| compound | symmetry | system | functional | remark | result |
|---|---|---|---|---|---|
| Ca₂CdMgO₄ | I4̄2m, No. 121 | - | ML-r²SCAN | without LO-TO splitting | highest zone-center phonon 546 cm-1 |
| AuCaHf₂Nb₂Tc₂ | Cmcm, No. 63 | - | ML-r²SCAN | - | plasma frequency 3.58 eV |
| BaZrO₃/KTaₓNb₁₋ₓO₃ (x = 0.5) heterojunction on a (001) SrTiO₃ substrate | - | - | an ML model of a dielectric-dependent hybrid + spin-orbit coupling | this method failed a lab check | electron barrier from the first layer into the second -1.77 eV |
| BaSe₃Ti(100) surface | Pnma, No. 62 | - | ML-r2SCAN+rVV10 | - | surface energy 0.51 J/m2 |
| CaFe₄O₅(100) surface | P1̄, No. 2 | - | ML-r2SCAN+U | - | surface energy 0.69 J/m2 |
| amorphous As91Mg9 oxide | - | - | an ML model of a learned potential | - | density 3.49 g/cm³ |
| Ba3Mo2O9 | C2/c | Ba migration by the vacancy mechanism, charge: 2, path: the easiest | ML-r2SCAN on a learned potential's paths | - | migration barrier 1.01 eV |
| film of Ca₃Al on a-HfSiO₄ | - | - | ML-r²SCAN | a learned potential made the glass; this method failed a lab check | effective work function 3.64 eV |
| B₂O₆Sr₃ | C2/c, No. 15 | - | ML-r²SCAN | without LO-TO splitting | highest zone-center phonon 1311 cm-1 |
| GaMnSi₂ | Pbam, No. 55 | - | ML-r²SCAN | - | shear modulus 102 GPa |
| Na5BaI7 | Cmcm | (130) surface | ML-r2SCAN+rVV10 | - | ionization potential 5.91 eV |
| amorphous 75.4Nb₂O₅–24.6TeO₂ (mol%) | - | - | ML-r2SCAN with HSE06's shift | a learned potential made the glass; this method failed a lab check | estimated Tauc gap 3.96 eV |
| Bi₇GaLa₄O₂₈Ta₄ | Pnma, No. 62 | - | ML-r²SCAN | - | electronic permittivity 5.43 |
| Cd(0001) coating on HfSiO₄(100) | - | - | ML-r2SCAN+rVV10 with HSE06 band edges | - | electron barrier 2.04 eV |
| Sc3InSn2 | C2/c | - | ML-r²SCAN | - | bulk modulus 72 GPa |
| AlCMg(101̄1) surface | R3̄m, No. 166 | - | ML-r²SCAN | - | surface energy 1.22 J/m2 |